Approximate values: calculated results with some random noise added.

The approximate r²SCAN+rVV10 with HSE06 band edges functional places the electron barrier from the lower sheet into the upper for a vertical SnS2/BiTeI heterostructure of monolayers at about -0.09 eV.
With approximate r²SCAN+rVV10 with HSE06 band edges, the electron barrier from the lower sheet into the upper for a vertical WS2/WSeTe heterostructure of monolayers is about -0.67 eV.
The value we adopt for the approximate r²SCAN+rVV10 with HSE06 band edges electron barrier from the lower sheet into the upper of a vertical SnS/PbFI heterostructure of monolayers is about 1.5 eV.
The electron barrier from the lower sheet into the upper obtained with approximate r²SCAN+rVV10 with HSE06 band edges for a vertical PtTeS/arsenene heterostructure of monolayers is -1.10 eV.
System: a vertical WTeS/HfSeS heterostructure of monolayers; functional: approximate r²SCAN+rVV10 with HSE06 band edges; electron barrier from the lower sheet into the upper: about 0.1 eV.
For a system consisting of CaFI on Mg(OH)2, the approximate r²SCAN+rVV10 with HSE06 band edges electron barrier from the lower sheet into the upper is about -1.0 eV.
Property: electron barrier from the lower sheet into the upper; system: a vertical PtSSe/WSeTe heterostructure of monolayers; approximate r²SCAN+rVV10 with HSE06 band edges value: -0.7 eV.
The entry for a vertical BiBrTe/MoTeSe heterostructure of monolayers records the approximate r²SCAN+rVV10 with HSE06 band edges electron barrier from the lower sheet into the upper as -0.48 eV.
Using approximate r²SCAN+rVV10 with HSE06 band edges, we find that the electron barrier from the lower sheet into the upper for a vertical GaGeTe/MoSi2N4 heterostructure of monolayers is -0.43 eV.
For a vertical WSeS/Mo0.75W0.25Se2 heterostructure of monolayers, we find the approximate r²SCAN+rVV10 with HSE06 band edges electron barrier from the lower sheet into the upper to be -0.03 eV.
For a vertical MoSTe/InSe heterostructure of monolayers, we find the approximate r²SCAN+rVV10 with HSE06 band edges electron barrier from the lower sheet into the upper to be 0.57 eV.
Using approximate r²SCAN+rVV10 with HSE06 band edges, we find that the electron barrier from the lower sheet into the upper for a vertical SnSe2/In2Se3-oct heterostructure of monolayers is 0.08 eV.
Evaluating the electron barrier from the lower sheet into the upper for a vertical WSi2N4/Mo0.25W0.75Se2 heterostructure of monolayers with approximate r²SCAN+rVV10 with HSE06 band edges gives 0.91 eV.
Using approximate r²SCAN+rVV10 with HSE06 band edges, we find that the electron barrier from the lower sheet into the upper for a vertical SnS2/BiTeI heterostructure of monolayers is about 0.67 eV.
The approximate r²SCAN+rVV10 with HSE06 band edges value of the electron barrier from the lower sheet into the upper for a vertical MoTeS/Mo0.75W0.25S2 heterostructure of monolayers is about -0.67 eV.
For reference, the approximate r²SCAN+rVV10 with HSE06 band edges electron barrier from the lower sheet into the upper for HfSeS on MoTeSe is about -0.7 eV.
